Task: estimate the ML-DFT (r2SCAN) result for Ti2TcIn (space group P4/mmm) (remark: without LO-TO splitting).
Answer: highest zone-center phonon 302 cm⁻¹

Q: What does ML-DFT (r2SCAN) give for Al1 Mn1 (space group Pnma, No. 62) (remark: without LO-TO splitting)?
A: The highest zone-center phonon is 351 cm⁻¹.

Q: What does ML-DFT (r2SCAN) give for Pt3Sb (space group P6322) (remark: without LO-TO splitting)?
A: The highest zone-center phonon is 191 cm⁻¹.

Q: What does ML-DFT (r2SCAN) give for Y2HfAuO4 (space group P-1) (remark: without LO-TO splitting)?
A: The highest zone-center phonon is 624 cm⁻¹.

Q: What does ML-DFT (r2SCAN) give for Ba5 Ga2 Se8 (space group Cmcm, No. 63) (remark: without LO-TO splitting)?
A: The highest zone-center phonon is 273 cm⁻¹.

Task: estimate the ML-DFT (r2SCAN) result for Al1 Cu1 F7 Na2 (space group Imma, No. 74) (remark: without LO-TO splitting).
Answer: highest zone-center phonon 666 cm⁻¹

Task: estimate the ML-DFT (r2SCAN) result for Be1 C2 Ge1 (space group I4̄2d, No. 122) (remark: without LO-TO splitting).
Answer: highest zone-center phonon 996 cm⁻¹

Q: What does ML-DFT (r2SCAN) give for B4 Cu1 Li6 O10 (space group P1, No. 1) (remark: without LO-TO splitting)?
A: The highest zone-center phonon is 1450 cm⁻¹.

Q: What does ML-DFT (r2SCAN) give for Gd1 O8 Sm3 Sn1 (space group C2/m, No. 12) (remark: without LO-TO splitting)?
A: The highest zone-center phonon is 650 cm⁻¹.

Task: estimate the ML-DFT (r2SCAN) result for Ge2 N3 Na1 (space group Cmc2₁, No. 36) (remark: without LO-TO splitting).
Answer: highest zone-center phonon 908 cm⁻¹

Q: What does ML-DFT (r2SCAN) give for Ga1 Ge2 K1 O6 (space group P1̄, No. 2) (remark: without LO-TO splitting)?
A: The highest zone-center phonon is 907 cm⁻¹.

Task: estimate the ML-hybrid DFT (HSE06) result for Nb2 O11 Sr6 (space group P1, No. 1) (remark: without LO-TO splitting).
Answer: highest zone-center phonon 787 cm⁻¹

Task: estimate the ML-DFT (r2SCAN) result for Cr2 Cu1 O11 Tb1 W2 (space group C2, No. 5) (remark: without LO-TO splitting).
Answer: highest zone-center phonon 850 cm⁻¹

Q: What does ML-DFT (r2SCAN) give for As4 Ni3 Y3 (space group I4̄3d, No. 220) (remark: without LO-TO splitting)?
A: The highest zone-center phonon is 237 cm⁻¹.

Q: What does ML-DFT (r2SCAN) give for B6 La1 (space group Pm3̄m, No. 221) (remark: without LO-TO splitting)?
A: The highest zone-center phonon is 1245 cm⁻¹.

Q: What does ML-DFT (r2SCAN) give for Eu2 O12 W3 (space group C2/c, No. 15) (remark: without LO-TO splitting)?
A: The highest zone-center phonon is 963 cm⁻¹.